amorphous Si$_{0.21}$As$_{0.2}$S$_{0.59}$
functional: ML-HSE06
remark: a learned potential made the glass
estimated gap without tail states: 3.17 eV

Co2SnP (Pmmn)
functional: ML-r²SCAN
shear modulus: 83 GPa

mercury in hexagonal close-packed cobalt at 400 K
functional: ML-r²SCAN
free energy of segregation to grain boundaries: -0.66 eV

P63/mmc MoS2(0001) on Fm-3m PbSe(100)
functional: ML-r2SCAN+rVV10 with HSE06 band edges
valence offset (film less substrate): -1.00 eV

AgLa$_2$Ni (Amm2)
functional: ML-r²SCAN
formation energy: -0.22 eV per atom

In$_{0.125}$Ga$_{0.875}$As$_{0.625}$Sb$_{0.375}$/GaPSb (Sb fraction 0.5) heterostructure, coherently strained to (001)-oriented InP
functional: ML-HSE06 + SOC
remark: this method failed a lab check
hole barrier from the first layer into the second: 0.06 eV

Al$_8$Au$_{16}$HgNi$_7$ (I$\bar{4}$), (231) slab
functional: ML-r²SCAN
surface energy: 1.10 J/m²

Cd2ZnSe3 (Imm2), La on Zn's site
functional: ML-r2SCAN+rVV10 with HSE06 band edges
remark: further charges may be stable
transition level above valence band (+1/0): 1.70 eV

Be$_{15}$S$_{16}$Ti (R3), (11$\bar{2}$0) slab, from the bulk band edges
functional: ML-HSE06
ionization potential: 5.39 eV

perovskite GdGaO$_3$ (001)/cubic Mg$_3$NF$_3$ (100) interface
functional: ML-r2SCAN+rVV10
remark: this method failed a lab check
work of separation: 1.35 J/m²

In$_2$O$_5$Ti (Pna2$_1$)
functional: ML-PBEsol+U
static dielectric constant: 25.0

amorphous Bi$_{0.63}$Te$_{0.24}$Nb$_{0.13}$O$_{1.75}$
functional: ML-r2SCAN+rVV10
remark: a learned potential made the glass
density: 7.31 g/cm³

orthorhombic YF$_3$ (101) covered by cubic TmMg (100)
functional: ML-r2SCAN+rVV10 with HSE06 band edges
remark: this method failed a lab check; 4f levels left out
electron barrier: 2.08 eV

PtTe$_2$–single-layer ZrS$_3$ interface
functional: ML-r2SCAN+rVV10
unrelaxed work of separation: 0.30 J/m²

amorphous Ge37Sb32Te28Se3
functional: ML-r2SCAN with HSE06's shift
remark: a learned potential made the glass; this method failed a lab check
estimated Tauc gap: 0.28 eV

Al$_3$AuTiZn (P4/nmm), (101) slab
functional: ML-r²SCAN
work function: 4.29 eV